Estimates for ideal, clean interfaces

formula	method	remark	result
Cu(111) on NbC(110)	estimated r2SCAN+rVV10	this method has passed no lab check, and failed one on pairs that react	ideal work of separation (W_sep) 3.4 J m-2
Pm-3m YAg(100)/P-6m2 WC(10-10) interface	estimated r2SCAN+rVV10	-	separation work 4.1 J m-2
P-3m1 Ta2C(01-11) on I-42d ZnGeAs2(101)	estimated r2SCAN+rVV10	this method failed a lab check: work of separation	separation work 1.9 J m-2
Pm-3m BaNbO3(100)/Pnnm PtGe2(110) interface	estimated r2SCAN+rVV10	-	separation work 1.3 J m-2
Pm-3m RuAl(100)/Fm-3m K2Se(111) interface	estimated r2SCAN+rVV10	this method failed a lab check: work of separation	separation work 1.1 J m-2
Fm-3m TaN(100)/Pm-3m MgPd(100) interface	estimated r2SCAN+rVV10	-	separation work 2.8 J m-2
Pb(001) on B-ended MoB2(0001)	estimated r2SCAN+rVV10	this method has passed no lab check, and failed one on pairs that react	ideal work of separation (W_sep) 1.4 J m-2
Cmcm HfSi2(010) on Cmce BaSiN2(010)	estimated r2SCAN+rVV10	this method failed a lab check: work of separation	separation work 0.6 J m-2